ML estimates for real and hypothetical materials.

Task: estimate the ML-r2SCAN+rVV10 with HSE06 band edges result for a Ni2In3(10-10) [P-3m1]/Ba3P4(110) [Fdd2] Schottky contact (remark: this method failed a lab check).
Answer: Schottky barrier height for electrons 0.38 eV

Q: What does ML-r2SCAN+rVV10 with HSE06 band edges give for a Ti6O(0001) [P-31c]/titanium dioxide (101) [I4_1/amd] Schottky contact (remark: this method failed a lab check)?
A: The Schottky barrier height for electrons is 0.06 eV.

Q: What does ML-r2SCAN+rVV10 with HSE06 band edges give for P4/mmm CuAu(101) on P-4m2 Ga2AsP(112) [zincblende (110)] (remark: this method failed a lab check)?
A: The Schottky barrier height for electrons is 1.06 eV.

Task: estimate the ML-r2SCAN+rVV10 with HSE06 band edges result for an AlTi4N3(0001) [P6_3/mmc]/indium monoselenide (0001) [R3m] Schottky contact (remark: this method failed a lab check).
Answer: Schottky barrier height for electrons 0.59 eV

Task: estimate the ML-r2SCAN+rVV10 with HSE06 band edges result for a CuAu3(110) [Pm-3m]/magnesium aluminate (111) [Fd-3m] Schottky contact (remark: this method failed a lab check).
Answer: Schottky barrier height for electrons 3.90 eV

Task: estimate the ML-r2SCAN+rVV10 with HSE06 band edges result for Pm-3n Mo3Ga(100) on P4/nmm AgLaOS(102) (remark: this method failed a lab check).
Answer: Schottky barrier height for electrons 0.62 eV

Task: estimate the ML-r2SCAN+rVV10 with HSE06 band edges result for P4/mmm BaNb4O6(001) on R-3m B(10-11) (remark: this method failed a lab check).
Answer: Schottky barrier height for electrons 1.68 eV

Task: estimate the ML-r2SCAN+rVV10 with HSE06 band edges result for an iridium(110) [Fm-3m]/zinc hexafluorostannate (01-12) [R-3] Schottky contact (remark: this method failed a lab check).
Answer: Schottky barrier height for electrons 0.30 eV

Q: What does ML-r2SCAN+rVV10 with HSE06 band edges give for an aluminum(111) [Fm-3m]/BaMg2Sb2(0001) [P-3m1] Schottky contact, lattice match 3 (remark: this method failed a lab check)?
A: The Schottky barrier height for electrons is 0.51 eV.

Q: What does ML-r2SCAN+rVV10 with HSE06 band edges give for a niobium(110) [Im-3m]/zirconium diselenide (0001) [P-3m1] Schottky contact (remark: this method failed a lab check)?
A: The Schottky barrier height for electrons is 0.12 eV.

Task: estimate the ML-r2SCAN+rVV10 with HSE06 band edges result for Fm-3m NbN(100) on Fdd2 PtF4(010) (remark: this method failed a lab check).
Answer: Schottky barrier height for electrons 1.19 eV

Q: What does ML-r2SCAN+rVV10 with HSE06 band edges give for an yttrium disilicide (10-10) [P6/mmm]/SrN6(011) [Fddd] Schottky contact (remark: this method failed a lab check)?
A: The Schottky barrier height for electrons is 2.04 eV.